Calculated results with some random noise added

At the approximate DFT-HSE06 level, niobium replacing hafnium paired with yttrium replacing hafnium in monoclinic hafnium oxide shows a (−/2−) CTL above the VBM of 4.86 eV.